{"formula": "ScMgSbTe", "sg": "P4/mmm", "xc": "ML-r2SCAN+rVV10", "single-crystal elastic constant C33 [GPa]": 112}
{"formula": "In5AsAu4", "sg": "P4/mmm", "xc": "ML-r2SCAN", "single-crystal elastic constant C33 [GPa]": 102}
{"formula": "La2CuGa2Ge4", "sg": "I4/mmm", "xc": "ML-r2SCAN", "single-crystal elastic constant C33 [GPa]": 118}
{"formula": "Pr2HfO4Te", "sg": "P21/c", "xc": "ML-r2SCAN", "single-crystal elastic constant C33 [GPa]": 147}